Estimates, from a fitted model

# ML-estimated Poisson's ratio; ML-estimated thermal expansion coefficient [10⁻⁶/K]; ML-estimated atomic volume [Å³]; ML-estimated thermal conductivity [W/m·K]
B2Ir2NPr, 0.34 7.0 12.84 13.2
Ta5Al3, 0.27 7.9 16.86 15.3
NSnTi2, 0.28 10 14.36 24.8
Mn2AlGe1.85Si0.15, 0.24 16 14.82 6.7
Zn0.5Ga0.5, 0.29 23 16.91 74
CaDy2Ga2O7, 0.30 8 12.95 2.91
Cr4HoSn8, 0.24 17 20.3 5.6
EuAl3Ni2, 0.25 13 16.79 22.1
La0.54Nd0.46B6, 0.20 5.8 10.11 77
NdZr4, 0.33 8.0 25.1 12.1
Dy2O7Pt2, 0.31 6.9 11.98 5.9
Ti3Si0.37Ge0.63C2, 0.20 9 12.16 32.4
Y0.9Ca0.1CrO3, 0.27 9 10.94 3.89
Bi1.8As0.2Te3, 0.26 15 33.0 1.14
FK0.04Li0.96, 0.22 34 8.72 7.7
Fe0.2Ru0.8Si, 0.28 10 12.51 6.9